Estimates for ideal, clean interfaces

ML-predicted r²SCAN+rVV10 gives Zr2InN(0001) [P6_3/mmc] on a V2GaC(0001) [P6_3/mmc] substrate a work of separation of 4.49 J/m².
ML-predicted r²SCAN+rVV10 gives Sc3InN(110) [Pm-3m] on a Mo2N(001) [I4_1/amd] substrate a work of separation of 2.41 J/m².
ML-predicted r²SCAN+rVV10 gives W(111) [Im-3m] on a Ga2O3(0001) [R-3c] substrate (remark: this method failed a lab check: work of separation) a work of separation of 2.54 J/m².
ML-predicted r²SCAN+rVV10 predicts that Pm-3m BaNbO3(100) on Im-3m Cs(100) has a work of separation of 0.43 J/m².
ML-predicted r²SCAN+rVV10 predicts that Ac(110) [Fm-3m] on a BaSe(100) [Fm-3m] substrate (remark: this method failed a lab check: work of separation) has a work of separation of 0.6 J/m².
ML-predicted r²SCAN+rVV10 gives Ce(111)/CaTiO3(100) (orthorhombic perovskite type) (remark: this method failed a lab check: a work of adhesion's change between two substrates) a work of separation of 1.99 J/m².
ML-predicted r²SCAN+rVV10 predicts that Fd-3m HfW2(111) on Pnma Fe3C(010) has a work of separation of 5.55 J/m².
ML-predicted r²SCAN+rVV10 gives TiSi2(111) [Fddd] on a PtSb(10-10) [P6_3/mmc] substrate a work of separation of 1.84 J/m².
ML-predicted r²SCAN+rVV10 predicts that ZrS(001) [P4/nmm] on a La2Sn2O7(100) [Fd-3m] substrate (remark: this method failed a lab check: work of separation) has a work of separation of 0.99 J/m².
ML-predicted r²SCAN+rVV10 predicts that ThTe(110) [Pm-3m] on a Pr2O2Se(01-11) [P-3m1] substrate (remark: this method failed a lab check: work of separation) has a work of separation of 1.2 J/m².
ML-predicted r²SCAN+rVV10 gives Nb4O5(100) [P4_2/nmc] on a FeNi3(100) [Pm-3m] substrate a work of separation of 3.74 J/m².
ML-predicted r²SCAN+rVV10 predicts that CoSn2(101) [I4/mcm] on a Ba4As2O(001) [I4/mmm] substrate (remark: this method failed a lab check: work of separation) has a work of separation of 0.83 J/m².
ML-predicted r²SCAN+rVV10 gives Pm-3m ScRh3(110) on P21/m PbTi3O7(100) (remark: this method failed a lab check: work of separation) a work of separation of 2.07 J/m².
ML-predicted r²SCAN+rVV10 gives W(110) [Im-3m] on a CuAl2(211) [I4/mcm] substrate a work of separation of 4.03 J/m².
ML-predicted r²SCAN+rVV10 gives I4/mmm Mn2Au(001) on P42/mnm MgF2(100) (remark: this method failed a lab check: work of separation) a work of separation of 0.5 J/m².
ML-predicted r²SCAN+rVV10 gives C2/m NbAs2(20-1) on P41212 SiO2(100) (remark: this method failed a lab check: work of separation) a work of separation of 1.72 J/m².